Machine-learning estimates, not calculations

| formula | case | method | E_bind for Cu(i)^+ + N(i)^0 ⇌ (Cu(i)-N(i))^+ (energy released on pairing) [eV] |
|---|---|---|---|
| corundum (aluminium oxide) | copper interstitial defect paired with a nitrogen interstitial defect | ML-estimated hybrid DFT (HSE06) | 1.01 |